Surrogate-model predictions

formula	case	theory	remark	transition level above valence band (+2/+1) [eV]
monoclinic HfO2	Ag_Hf-C_i complex	ML-HSE06	shallow levels aren't counted	1